Surrogate-model predictions

compound & functional & work of separation [J/m^2] \\
\hline
As (0001) with a Ta2Ni (211) overlayer & estimated r²SCAN+rVV10 & 3.1 \\
La2SiO5 (100) with a LiC (011) overlayer & estimated r²SCAN+rVV10 & 0.9 \\